# Learned estimates of DFT results for real and hypothetical materials (not calculations)

Crystal, Method, Remark, Work of separation (WoS) [J m⁻²]
"Hf₃AlN(021) (Cmcm)/YSi₂(101̄0) (P6/mmm) interface, coincidence cell 4", ML-r2SCAN+rVV10, this method failed a lab check, 3.28